Q: What does ML-r2SCAN meta-GGA give for Ba3Pd2 [R-3]?
A: The longitudinal sound speed is 2.53 km/s.

Task: estimate the ML-r2SCAN+rVV10 result for RbCeSe2 [R-3m, no. 166].
Answer: hole density of states mass 28.8 m_e

Task: estimate the ML-r2SCAN meta-GGA result for ThHfN2Te [P2_1/m, no. 11].
Answer: electron density of states mass 1.72 m_e

Task: estimate the ML-r2SCAN meta-GGA result for Ca2Ni3ZnP4 [P-4m2, no. 115].
Answer: elastic constant (C13) 84 GPa

Q: What does ML-r2SCAN with spin–orbit coupling give for KSc4Ag3Te2S6 [P2/m]?
A: The valence spin splitting coefficient α is 0.0000 eV Å.

Task: estimate the ML-r2SCAN meta-GGA result for Cu9Se8 [Imm2, no. 44].
Answer: magnetisation 0.030 T

Task: estimate the ML-r2SCAN+rVV10 result for KTlGa2Cl8 [R-3, no. 148].
Answer: estimated least direct gap 5.13 eV

Task: estimate the ML-r2SCAN meta-GGA result for CaNiSb [Pnma].
Answer: vibrational free energy (50 K) 26.8 meV/atom

Task: estimate the ML-r2SCAN with HSE06 band edges result for Nb2AlC on GaN (0001) (remark: this method failed a lab check).
Answer: hole barrier 2.44 eV

Task: estimate the ML-rev-vdW-DF2 result for KAuGeS3 [P2_1/c, no. 14].
Answer: net moment 0.000 μB per atom

Q: What does ML-r2SCAN meta-GGA give for CeGaAl2 [Cmcm, no. 63]?
A: The width of hyperbolic range is 0.000 eV.

Task: estimate the ML-r2SCAN with spin–orbit coupling result for Rb4V2O7 [C2/m, no. 12].
Answer: r2SCAN gap with the coupling 3.90 eV

Q: What does ML-r2SCAN+rVV10 give for Rb3Ce2ScTe6 [C2/m, no. 12]?
A: The net moment is 0.009 μB per atom.

Task: estimate the ML-r2SCAN meta-GGA result for La7Ta3Se4O30 [C2/m, no. 12].
Answer: gap slope with pressure 21 meV/GPa

Q: What does ML-r2SCAN with HSE06 band edges give for Ga-site Si in Ga27As26N [P1, no. 1] (at the allowed chemical potentials that minimize its formation energy) (remark: further charges may be stable)?
A: The formation energy with Fermi level at valence band top (charge 0) is 1.09 eV.

Task: estimate the ML-r2SCAN+rVV10 result for K2UCl6 [R-3].
Answer: formation energy with spin-orbit coupling -2.26 eV/atom

Task: estimate the ML-r2SCAN meta-GGA result for a neutral vacant Sb site in IrZn2Sb [P6_3/mmc, no. 194] (Sb-rich regime).
Answer: unrelaxed formation energy 1.84 eV

Task: estimate the ML-r2SCAN with HSE06 band edges result for Pd on Zn's site in Zn2TiO4 [C2/c] (in the growth that favours it most) (remark: further charges may be stable).
Answer: formation energy with Fermi level at valence band top (charge +1) -1.21 eV

Q: What does ML-r2SCAN meta-GGA give for BaCdIn2Sn [Imm2, no. 44]?
A: The interband ε2 (3 eV) is 15.7.

Task: estimate the ML-r2SCAN meta-GGA result for KCa4Hg2GaC16 [P3m1].
Answer: universal anisotropy index 11.4

Task: estimate the ML-r2SCAN meta-GGA result for Sc3Zn8 [Immm, no. 71].
Answer: interband ε2 (5 eV) 9.9

Q: What does ML-r2SCAN+rVV10 give for Ba2Ge2Bi [P4/mbm, no. 127]?
A: The permittivity at 633 nm (ε1) is 2.1.

Task: estimate the ML-r2SCAN meta-GGA result for Rh3PtIn4 [I4/mmm, no. 139].
Answer: colour CIELAB (L*) 72.8

Task: estimate the ML-r2SCAN+rVV10 result for the (010) facet of GeSiSe4 [P2_1/c, no. 14] (from the bulk band edges).
Answer: electron affinity 4.18 eV